C15H17NO (P21) by ML-HSE06 hybrid DFT -> predicted VBM–CBM gap 4.47 eV
orthorhombic MgAl2SiN4 (No. 62) by ML-HSE06 hybrid DFT -> predicted VBM–CBM gap 5.29 eV
orthorhombic KMgAl3P4 (No. 31) by ML-HSE06 hybrid DFT -> predicted VBM–CBM gap 2.24 eV
tetragonal K2CuAgH4 (No. 115) by ML-HSE06 hybrid DFT -> predicted VBM–CBM gap 2.53 eV